Estimates for ideal, clean interfaces

With ML-r2SCAN+rVV10, we obtain for Mo5Ge3(101)/SrTl(111) an ideal work of separation (W_sep) of 2 J m⁻². Calculations on NbSi2(0001)/RbH(110) with ML-r2SCAN+rVV10 (remark: this method failed a lab check: work of separation) yield an ideal work of separation (W_sep) of 1.1 J m⁻². Calculations on body-centered cubic W(100)/YNiSb(100) with ML-r2SCAN+rVV10 (remark: this method failed a lab check: work of separation) yield an ideal work of separation (W_sep) of 3.2 J m⁻². Calculations on Cmcm Pd3S(001) on Fm-3m LiBr(100) with ML-r2SCAN+rVV10 (remark: this method failed a lab check: work of separation) yield an ideal work of separation (W_sep) of 0.7 J m⁻². With ML-r2SCAN+rVV10, we obtain for Sb2S3(100)/CaZrO3(100) an ideal work of separation (W_sep) of 0.7 J m⁻². Calculations on HfW2(111)/Ti3AlC(111) with ML-r2SCAN+rVV10 yield an ideal work of separation (W_sep) of 5.8 J m⁻². With ML-r2SCAN+rVV10, we obtain for PdSe2(001)/CaCd2As2(10-11) an ideal work of separation (W_sep) of 0.5 J m⁻². With ML-r2SCAN+rVV10, we obtain for NbGa3(101)/Y5Ge3(10-10) an ideal work of separation (W_sep) of 2.7 J m⁻². Calculations on Pd5B2(100)/Cd(0001) with ML-r2SCAN+rVV10 yield an ideal work of separation (W_sep) of 2.6 J m⁻². With ML-r2SCAN+rVV10, we obtain for MoN(10-10)/ZnGa2Te4(100) (remark: this method failed a lab check: work of separation) an ideal work of separation (W_sep) of 1 J m⁻². With ML-r2SCAN+rVV10, we obtain for TiAlN2(110) [rock salt (100)]/Au(111) an ideal work of separation (W_sep) of 1.7 J m⁻². Calculations on RuAl(100)/BaO2(110) with ML-r2SCAN+rVV10 (remark: this method failed a lab check: work of separation) yield an ideal work of separation (W_sep) of 2.2 J m⁻². Calculations on YB12(111)/BaPd(010) with ML-r2SCAN+rVV10 yield an ideal work of separation (W_sep) of 1.9 J m⁻². Calculations on I4/mmm WSi2(001) on P6/mmm ThNi2(10-11) with ML-r2SCAN+rVV10 yield an ideal work of separation (W_sep) of 3.5 J m⁻². Calculations on Im-3m Mo(100) on P-6m2 NbN(10-10) with ML-r2SCAN+rVV10 yield an ideal work of separation (W_sep) of 3.7 J m⁻². Calculations on Mo(100)/TlAlF4(001) with ML-r2SCAN+rVV10 (remark: this method failed a lab check: work of separation) yield an ideal work of separation (W_sep) of 0.5 J m⁻².